According to ML-r²SCAN, amorphous Al45Si36Zn19 oxide (remark: a learned potential made the glass) has a static relative permittivity of 7.1.
At the ML-r²SCAN level, the (101) surface of SrDy2PdO5 (space group P4/mbm) (remark: 4f levels left out) shows an ionisation energy of 4.3 eV.